Output of a DFT surrogate for known or invented materials (not calculations).

At the ML-r2SCAN with spin–orbit coupling level, C$_{14}$H$_{15}$Cl$_2$NO in P-1 shows a spin-splitting coefficient α$_{CB}$ of 0.0000 eV Å.
According to ML-r2SCAN with spin–orbit coupling, CaSeO$_4$ in C2/c has a spin-splitting coefficient α$_{CB}$ of 0.0000 eV Å.